crystal & symmetry & functional & Poisson's coefficient ν \\
\hline
Yb2CuAl7 & P-4m2 & ML-r²SCAN & 0.25 \\
SrPdHf₂Si & Cmcm & ML-r²SCAN & 0.30 \\
GaNi5P2 & Immm & ML-r²SCAN & 0.34 \\
Tc3Fe & Pm-3n & ML-r²SCAN & 0.36 \\
Ca4Ti4RuSi3O20 & P1 & ML-r²SCAN & 0.30 \\
La₂RhPd₃Si₄ & P4̄m2 & ML-r²SCAN & 0.34 \\
Sr₃SnIrS₃F₈ & P1̄ & ML-r²SCAN & 0.30 \\
C₅H₉TmN₂O₈ & C222₁ & ML-r²SCAN+rVV10 & 0.34 \\
La₃Mg₂Sb₃O₁₄ & R3̄m & ML-r²SCAN & 0.26 \\
MgSc₄Zn₂Al & P4/mmm & ML-r²SCAN & 0.24 \\
La₂Al₂Ga₂Pd₉Au₄C & Cm & ML-r²SCAN & 0.37 \\
TlSc₅S₈ & C2/m & ML-r²SCAN+rVV10 & 0.26 \\
V₂FeC₂ & I4/mmm & ML-r²SCAN & 0.25 \\
SrPrMnSnO₆ & P1 & ML-r²SCAN+U & 0.29 \\
ZnInNi₁₆Pt₃ & P4/mbm & ML-r²SCAN & 0.32 \\
Sr₂GeO₄ & Pbam & ML-r²SCAN & 0.30 \\
Rh₂MgSi & Cmcm & ML-r²SCAN & 0.32 \\
RhIrTe4 & P2/m & ML-r²SCAN & 0.32 \\
Mn5Al2V4Sb10 & P1 & ML-r²SCAN & 0.21 \\
Ta₂ZnC & R3̄m & ML-r²SCAN & 0.30 \\
CaOs₄B₄ & P4₂/n & ML-r²SCAN & 0.34 \\
Ti₄Al₂C₃ & Immm & ML-r²SCAN & 0.19 \\
RbPF₆ & R3̄m & ML-r²SCAN & 0.30 \\
Cu₃Ni(OH)₆F₂ & R3̄m & ML-r²SCAN+U & 0.32 \\
TiZnIn2 & P4/mmm & ML-r²SCAN & 0.25 \\
YMnGaO₅ & Pbam & ML-r²SCAN+U & 0.29 \\
Ca4RuIn & C2/c & ML-r²SCAN & 0.30 \\
V9Cu & Cmmm & ML-r²SCAN & 0.39 \\
Ni₂ZrAl & P4₂/mnm & ML-r²SCAN & 0.38 \\
Ta2RuAl2B2 & Cmmm & ML-r²SCAN & 0.24 \\
ordered Cs₂Sr₀.₅Ca₀.₅Cu₂F₈ & Imma & ML-r²SCAN & 0.29 \\
NiMg₁₄CoO₁₆ & Pmmm & ML-r²SCAN+U & 0.20 \\